Estimates, from a fitted model

Columns: ML-estimated bandgap [eV]; ML-estimated Debye temperature θ_D [K]; ML-estimated high-frequency dielectric constant; ML-estimated formation enthalpy [eV per atom]
EuZnGeSe4 is 2.15 207 6.4 -1.09
Ba0.97Mg0.03Te is 3.20 169 5.4 -1.99
K0.2Na1.8Cd3Te4 is 1.93 143 6.5 -0.68
Cs0.7K0.3TlSe2 is 1.58 127 5.8 -0.75
LiTaWO6 is 3.69 438 4.86 -2.60
CdCa2Ge3Ag2S10 is 2.48 250 5.7 -0.87
EuZn1.96Mg0.04As2 is 1.09 269 12.4 -0.80
Zr0.96Sn0.04S0.81Se1.19 is 1.32 233 9.3 -1.60